Estimates for ideal, clean interfaces

compound & theory & remark & work of separation [J/m²] \\
\hline
CuAl(11-2) [C2/m]/ScNiBi(110) [F-43m] interface & ML-estimated r2SCAN+rVV10 & this method failed a lab check: work of separation & 2.2 \\
SrCuAs(0001) [P6_3/mmc]/lead sulfide (100) [Fm-3m] interface & ML-estimated r2SCAN+rVV10 & - & 0.7 \\
I4/mmm NbGa3(001) on R-3 La4Ti3O12(10-14) & ML-estimated r2SCAN+rVV10 & this method failed a lab check: work of separation & 1.2 \\
nickel(111)/silicon carbide (11−20) (4H structure) interface & ML-estimated r2SCAN+rVV10 & this method failed its lab check & 3.7 \\
SrTl(100) [Pm-3m]/tin dioxide (110) [P4_2/mnm] interface & ML-estimated r2SCAN+rVV10 & this method failed a lab check: work of separation & 2.5 \\
V3Sb(110) [Pm-3n]/KErTe2(10-14) [R-3m] interface & ML-estimated r2SCAN+rVV10 & this method failed a lab check: work of separation & 1.8 \\
AuSn(0001) [P6_3/mmc]/GST(0001) [P-3m1] interface & ML-estimated r2SCAN+rVV10 & this method failed a lab check: work of separation & 1 \\
Pnma IrGe(011) on Cmcm SrSn(010) & ML-estimated r2SCAN+rVV10 & - & 1.5 \\
iron(110)/rhenium diboride (11−20) (rhenium diboride type) interface & ML-estimated r2SCAN+rVV10 & this method has passed no lab check, and failed one on pairs that react & 4.8 \\
trinickel silicide (100) [Pm-3m]/SRO(010) [Pnma] interface & ML-estimated r2SCAN+rVV10 & - & 3.6 \\
Fm-3m ScS(100) on I4/mcm Hf2Ge(101) & ML-estimated r2SCAN+rVV10 & - & 1.5 \\
beryllium(0001) [P6_3/mmc]/TiIr3(100) [Pm-3m] interface & ML-estimated r2SCAN+rVV10 & - & 5.2 \\
copper dialuminide (211) [I4/mcm]/aluminum antimonide (110) [F-43m] interface & ML-estimated r2SCAN+rVV10 & this method failed a lab check: work of separation & 1.2 \\
AuSn4(001) [Ccce]/silicon disulfide (010) [Ibam] interface & ML-estimated r2SCAN+rVV10 & this method failed a lab check: work of separation & 0.2 \\
rhodium(III) oxide (100) [Pbcn]/BiGaO3(100) [Pcca] interface & ML-estimated r2SCAN+rVV10 & - & 1.6 \\
titanium diboride (0001) [P6/mmm]/tungsten disulfide (0001) [P6_3/mmc] interface & ML-estimated r2SCAN+rVV10 & this method failed a lab check: work of separation & 2.7 \\
tantalum pentoxide (110) [C2/c]/lutetium nitride (100) [Fm-3m] interface & ML-estimated r2SCAN+rVV10 & - & 1.4 \\
magnesium fluoride (101) [P4_2/mnm]/CaMg2Sb2(10-11) [P-3m1] interface & ML-estimated r2SCAN+rVV10 & - & 0.6 \\
TiTc(110) [Pm-3m]/indium monotelluride (100) [Fm-3m] interface & ML-estimated r2SCAN+rVV10 & - & 2.2 \\
nickel antimonide (0001) [P6_3/mmc]/Sb2Te(0001) [P-3m1] interface & ML-estimated r2SCAN+rVV10 & - & 1.7 \\
pentaniobium trisilicide (110) [I4/mcm]/lithium cyanamide (101) [I4/mmm] interface & ML-estimated r2SCAN+rVV10 & this method failed a lab check: work of separation & 1.3 \\
aluminum tantalate (010) [Pbcn]/bismuth dioxide (001) [C2/c] interface & ML-estimated r2SCAN+rVV10 & - & 1.2 \\
niobium diselenide (0001) [P6_3/mmc]/magnesium germanide (111) [Fm-3m] interface & ML-estimated r2SCAN+rVV10 & this method failed a lab check: work of separation & 1 \\
CuMnAs(100) [P4/nmm]/yttrium dihydride (111) [Fm-3m] interface & ML-estimated r2SCAN+rVV10 & - & 2 \\
Co2MnSi(111) [Fm-3m]/iron diselenide (010) [Pnnm] interface & ML-estimated r2SCAN+rVV10 & this method failed a lab check: work of separation & 2.4 \\
niobium tetratelluride (100) [P4/mcc]/cadmium selenide (10-10) [P6_3mc] interface & ML-estimated r2SCAN+rVV10 & this method failed a lab check: work of separation & 0.3 \\
Fm-3m TmN(100) on Pm-3m CsHgF3(100) & ML-estimated r2SCAN+rVV10 & - & 2.3 \\
BaAg5(11-21) [P6/mmm]/V3Ge(100) [Pm-3n] interface & ML-estimated r2SCAN+rVV10 & - & 2.1 \\
vanadium(110)/scandium diboride (10−11) (aluminium diboride type) interface & ML-estimated r2SCAN+rVV10 & this method has passed no lab check, and failed one on pairs that react & 4 \\
cobalt monoboride (001) [Pnma]/hafnium(10-10) [P6_3/mmc] interface & ML-estimated r2SCAN+rVV10 & - & 6.5 \\
SrSn2As2(0001) [R-3m]/titanium trialuminide (112) [I4/mmm] interface & ML-estimated r2SCAN+rVV10 & - & 1.1 \\
barium hexafluorotitanate (11-20) [R-3m]/uranyl fluoride (0001) [R-3m] interface & ML-estimated r2SCAN+rVV10 & - & 0.2 \\